Surrogate-model predictions

According to estimated HSE06, a nearest-neighbor pair of W in place of one Hf atom and a Sc atom occupying a Hf site in ferroelectric orthorhombic HfO2 has a charge-neutral pair binding energy of 3 eV. At the estimated HSE06 level, an interstitial K atom with one Ni atom in place of a host Ga atom as its nearest neighbour in β-Ga2O3 shows a binding energy (positive if they attract) (Ni_Ga(0) + K_i(+1) → Ni_Ga–K_i(+1)) of 0.23 eV. According to ML-HSE06, As on O's site next to Si on Zr's site in monoclinic ZrO2 has a binding energy of the pair in charge state +1 of 1.98 eV. At the estimated HSE06 level, a complex of an interstitial F atom and a single H interstitial at nearest-neighbour separation in silicon shows a binding energy in the neutral charge state of 2.07 eV. At the surrogate HSE06 level, the 1NN complex of substitutional F on the O site with an interstitial O atom in θ-Al2O3 shows a binding energy (positive if they attract) (between neutral defects) of 4.1 eV. At the ML-predicted HSE06 level, the Be_Si-O_i complex in alpha-quartz SiO2 (P3221) shows a binding energy (positive if they attract) (between neutral defects) of 2.77 eV. According to ML-estimated HSE06, Te in place of one N atom beside S substituting for N in wurtzite AlN (P63mc) has a E_B (neutral) of 0.51 eV. According to surrogate HSE06, the 1NN complex of the As_Si substitutional defect with Cd substituting for Si in 4H-SiC has a binding energy (positive if they attract) (As_Si(+1) + Cd_Si(0) → As_Si–Cd_Si(+1)) of 0.15 eV.